At the ML-DFT-r2SCAN level, the point defect Va_N^0 in NaSr3Zr4N8 (R-3m) (N-rich) shows an energy of formation of -0.5 eV.
At the ML-r²SCAN with HSE06's shift level, melt-quenched amorphous PHfOx (P:Hf = 85:15) (remark: a learned potential made the glass; this method failed a lab check) shows an estimated Tauc-plot optical bandgap of 6.7 eV.